Values estimated by a neural network for materials that may not exist (not simulated directly).

CoAuS2 in P63/mmc, neutral S vacancy, S-rich; ML-DFT (r2SCAN); formation energy 2.77 eV
Bi3Te in Pmm2, neutral Bi vacancy, Bi-rich; ML-r2SCAN+rVV10; formation energy 0.02 eV